Surrogate-model predictions

bulk 2H-WS2, diffusion of interstitial selenium, q = +1 by ML-estimated r2SCAN -> migration barrier 0.96 eV
GaP (gallium phosphide), diffusion of interstitial silicon, q = 0 by surrogate r2SCAN -> migration barrier 0.76 eV
β-Ga2O3, diffusion of interstitial cadmium, q = +2 by ML-estimated HSE06 -> migration barrier 0.64 eV
AlN (aluminum nitride), diffusion of aluminum-site silver via aluminum vacancies, q = -5 by ML-predicted r2SCAN -> migration barrier 2.3 eV
cuprite Cu2O, diffusion of interstitial beryllium, q = +2 by ML-estimated HSE06 -> migration barrier 0.69 eV
bulk 2H-WSe2, diffusion of interstitial cadmium, q = 0 by ML-predicted HSE06 -> migration barrier 1.17 eV
corundum Al2O3, diffusion of interstitial gold, q = +3 by estimated HSE06 -> migration barrier 2.57 eV
monoclinic ZrO2, diffusion of oxygen-site carbon via oxygen vacancies, q = -2 by estimated r2SCAN -> migration barrier 2.97 eV
polar orthorhombic HfO2, diffusion of interstitial boron, q = +1 by ML-estimated HSE06 -> migration barrier 1.2 eV
fluorite-type CoSi2, diffusion of interstitial helium by surrogate r2SCAN -> migration barrier 0.52 eV
ZnSe (zinc selenide), diffusion of interstitial arsenic, q = 0 by estimated r2SCAN -> migration barrier 0.5 eV
fluorite-type CaF2, diffusion of interstitial tin, q = +4 by ML-predicted HSE06 -> migration barrier 2.45 eV
rutile TiO2, diffusion of interstitial hydrogen, q = -1 by ML-predicted r2SCAN -> migration barrier 0.85 eV
C (space group Fd-3m), S migration by the vacancy mechanism, diamond-cubic, on C's site, paired with a vacancy of C, charge +2 by surrogate r2SCAN -> migration barrier 8.11 eV
rhombohedral LaAlO3, diffusion of interstitial antimony, q = -1 by ML-estimated HSE06 -> migration barrier 0.87 eV
ZnO (space group P63mc), Si migration by the vacancy mechanism, wurtzite, on O's site, paired with a vacancy of O, charge -2 by ML-predicted HSE06 -> migration barrier 3.11 eV